Machine-learning estimates for real and hypothetical materials (not simulated directly)

With ML-r²SCAN+rVV10 with HSE06 band edges, we obtain for a vacancy on the Mg sublattice in Mg<sub>3</sub>In<sub>2</sub>Te<sub>6</sub> (No. 59) (remark: further charges may be stable) an acceptor level (0/-) above E<sub>v</sub> of 0.6 eV.
Calculations on a substitutional vanadium impurity at the Zr site in zirconium tungstate (ZrW<sub>2</sub>O<sub>8</sub>) (No. 198) with ML-HSE06 (remark: further charges may be stable) yield an acceptor level (0/-) above E<sub>v</sub> of 2.8 eV.
Calculations on a substitutional N impurity at the O site in maricite-type AgMgVO<sub>4</sub> with ML-r²SCAN with HSE06 band edges (remark: further charges may be stable) yield an acceptor level (0/-) above E<sub>v</sub> of 1.3 eV.
Calculations on a substitutional Sb impurity at the Te site in AgZnInTe<sub>3</sub> (No. 8) with ML-DD-RSH-CAM (remark: further charges may be stable) yield an acceptor level (0/-) above E<sub>v</sub> of 0.2 eV.
Calculations on a native Ta interstitial in Cu<sub>2</sub>Ta<sub>4</sub>O<sub>11</sub> (No. 1) with ML-r²SCAN with HSE06 band edges (remark: further charges may be stable) yield an acceptor level (0/-) above E<sub>v</sub> of 2.2 eV.
With ML-r²SCAN with HSE06 band edges, we obtain for a substitutional Mg impurity at the Al site in aluminum oxide (Al<sub>2</sub>O<sub>3</sub>) (No. 167) (remark: further charges may be stable) an acceptor level (0/-) above E<sub>v</sub> of 1.4 eV.
Calculations on O vacancy in Ag3NbSe2O2 (Cmm2) with ML-r²SCAN+rVV10 with HSE06 band edges (remark: further charges may be stable) yield an acceptor level (0/-) above E<sub>v</sub> of 1.6 eV.
Calculations on antisite Cu on the Zn sublattice in copper zinc silicon sulfide (Cu<sub>2</sub>ZnSiS<sub>4</sub>) (No. 121) with ML-HSE06 (remark: further charges may be stable) yield an acceptor level (0/-) above E<sub>v</sub> of 0.3 eV.
Calculations on Mo vacancy in Ni2Mo3O8 (P63mc) with ML-r²SCAN with HSE06 band edges (remark: further charges may be stable) yield an acceptor level (0/-) above E<sub>v</sub> of 1.5 eV.
With ML-HSE06, we obtain for antisite La on the N sublattice in Ca<sub>2</sub>LaHfTiN<sub>5</sub> (No. 44) (remark: further charges may be stable) an acceptor level (0/-) above E<sub>v</sub> of 1.6 eV.
Calculations on a substitutional Cr impurity at the W site in tungsten diselenide (WSe<sub>2</sub>) (No. 194) with ML-r²SCAN+rVV10 with HSE06 band edges (remark: further charges may be stable) yield an acceptor level (0/-) above E<sub>v</sub> of 0.8 eV.
Calculations on antisite Te on the Sn sublattice in K<sub>2</sub>SnTe<sub>3</sub> (No. 12) with ML-DD-RSH-CAM (remark: further charges may be stable) yield an acceptor level (0/-) above E<sub>v</sub> of 1.5 eV.